Estimated by a model fitted to DFT

compound & space group & system & method & remark & result \\
\hline
2H-MoS2 & P63/mmc & Ga on the S site paired with a H_i interstitial & surrogate HSE06 & - & energy gain upon Ga_S(-1) + H_i(+1) → Ga_S–H_i(0) 1.3 eV \\
wurtzite ZnO & - & P_Zn-Zn_i complex & ML-HSE06 & - & equilibrium binding energy at mid-gap -1.45 eV \\
wurtzite GaN & - & Ag_Ga-In_Ga pair & surrogate HSE06 & shallow levels aren't counted & position of the 0/-1 level above the VBM 0.92 eV \\
4H-SiC & - & phosphorus in place of one carbon atom next to an extra, interstitial copper atom & ML-HSE06 & - & binding energy (positive if they attract) (Fermi level at the valence band's top) -0.32 eV \\
β-Ga2O3 & - & Si at a Ga site beside Cd in place of one Ga atom & ML-HSE06 & - & binding energy for E_F pinned at the host's own trapped hole's level -0.04 eV \\
monoclinic ZrO2 & - & interstitial Al atom in the +1 charge state & surrogate r2SCAN & - & long-range migration barrier 2.55 eV \\
monoclinic HfO2 & - & F_O substitutional defect directly beside interstitial Co & ML-predicted HSE06 & shallow levels aren't counted & ε(0/-2) above the valence band maximum 5.44 eV \\
rock-salt MgO & - & vacancy-mediated C_O (V_O partner) in the +2 charge state & estimated r2SCAN & - & energy barrier for diffusion (excluding formation) 2.64 eV \\
alpha-quartz SiO2 & P3221, trigonal & pair made of a Na substitutional on Si and the vanadium interstitial & ML-estimated HSE06 & - & Eb (energy released on pairing) for neutral pair from neutral constituents 8.21 eV \\
BeO & P63mc & interstitial Lu diffusion, wurtzite, charge +3 & ML-r2SCAN & - & migration energy 2.58 eV \\
HfZrO4 & Pc & single Ga atom replacing Hf immediately neighbouring Be substituting for Zr, an ordered alloy & surrogate HSE06 & - & complex binding energy for total charge -3 0.05 eV \\
zinc-blende InP & - & C substituting for P next to a Mn atom at an interstitial site & surrogate HSE06 & shallow levels aren't counted & +1/0 charge-state transition energy above the VBM 0.85 eV \\
bulk 2H-WS2 & - & single Nb atom replacing W in the first coordination shell of one Ni atom in an interstitial position & estimated HSE06 & - & binding energy evaluated at the conduction band's bottom 0.09 eV \\
calcium fluoride & Fm3̄m, cubic & diffusion of interstitial vanadium, fluorite-type, triply positive & surrogate hybrid DFT (HSE06) & - & migration barrier 1.88 eV \\
zinc-blende ZnS & F-43m & Hf_Zn-Mo_Zn pair & ML-HSE06 & - & complex binding energy with E_F at the conduction band's bottom 0.33 eV \\
sapphire (Al2O3) & - & Y replacing an Al atom paired with Zr at an Al site & ML-predicted HSE06 & shallow levels aren't counted & position of the -1/-2 level above the VBM 7.88 eV \\